Surrogate-model predictions for possibly hypothetical materials

We ran ML-r²SCAN on the (001) surface of Ba4GeSb in C2/c and found that its work function is 2.24 eV.